Surrogate-model predictions

* tetragonal yttrium disilicide (001) with a full-Heusler Co₂MnAl(100) overlayer: surrogate r2SCAN+rVV10 ideal work of separation (W_sep) 4.5 J/m2